Estimates for ideal, clean interfaces

Formula	Functional	Remark	Result
Pm-3n Nb3Au(111) on R-3m YOF(0001)	ML-r²SCAN+rVV10	this method failed a lab check: work of separation	work of interfacial separation 1.03 J/m^2
Pnma Ru4Si3(010)/Fd-3m YNi2(111) interface	ML-r²SCAN+rVV10	-	work of interfacial separation 3.42 J/m^2
P6/mmm LaCu2(0001)/F-43m ZnS(111)A interface	ML-r²SCAN+rVV10	this method failed a lab check: work of separation	work of interfacial separation 1.52 J/m^2
Pnma SrNbO3(100)/Cmce Ga(001) interface	ML-r²SCAN+rVV10	-	work of interfacial separation 1.69 J/m^2
Sb(0001)/Mo2C(110) stack	ML-r²SCAN+rVV10	this method has passed no lab check, and failed one on pairs that react	work of separation (WoS) 2.25 J/m^2
Fm-3m Cu(111) on Fddd TiGe2(111)	ML-r²SCAN+rVV10	-	work of interfacial separation 2.18 J/m^2
P42/nmc HfO2(001)/Ibam SiS2(010) interface	ML-r²SCAN+rVV10	-	work of interfacial separation 0.21 J/m^2
F-43m AlAs(110) on Pn-3m SiC2N4(100)	ML-r²SCAN+rVV10	-	work of interfacial separation 0.8 J/m^2